Estimated by a model fitted to DFT

Crystal & Method & Remark & Work of separation [J/m²] \\
\hline
Tb(0001) on top of BaF$_{2}$(111) & ML-r2SCAN+rVV10 & this method failed a lab check: work of separation & 0.51 \\
fcc Co(100) on top of HfTe$_{2}$(0001) & ML-r2SCAN+rVV10 & - & 1 \\